Surrogate-model predictions

Formula; Theory; Remark; Work of separation [J/m²]
Fm-3m ZrN(100) on F-43m ZrCoBi(100); ML-predicted r2SCAN+rVV10; this method failed a lab check: work of separation; 2.46
Pm-3m CoGa(110) on R-3 MnTiO3(10-14); ML-predicted r2SCAN+rVV10; this method failed a lab check: work of separation; 0.98
R-3m RbLuO2(10-14) grown on Pnma SnSe(100); ML-predicted r2SCAN+rVV10; -; 0.52
R-3m RbYS2(0001) on R-3m BaTiF6(11-20); ML-predicted r2SCAN+rVV10; -; 0.26